Values estimated by a neural network for possibly hypothetical materials (not simulated directly):

Mg₃O₂H₂F₄ (No. 58)
functional: ML-r²SCAN
electron effective mass: 0.53 m_e

ordered Cs₀.₅K₀.₅ClO₄ (No. 166)
functional: ML-r²SCANh
electronic permittivity: 2.12

CuAu(101) deposited on TiB(101)
functional: ML-r²SCAN+rVV10
remark: this method failed a lab check
work of separation: 3.11 J/m²

IrLa₂LiO₆ (No. 14)
functional: ML-r²SCAN
electron effective mass: 7.3 m_e

YIr₂ deposited on InP(001)
functional: ML-r²SCAN with HSE06 band edges
remark: this method failed a lab check
electron barrier: 0.14 eV

Ta2PdS6 (C2/m), (20-1) surface
functional: ML-r²SCAN+rVV10
surface energy: 0.20 J/m2

Ge2Ti7O16 (R-3), O migration by the vacancy mechanism, charge: -2, path: the easiest
functional: ML-r²SCAN on a learned potential's paths
migration barrier: 0.89 eV

TmMg(110) deposited on LuTaO₄(010)
functional: ML-r²SCAN+rVV10
remark: this method failed a lab check
work of separation: 1.54 J/m²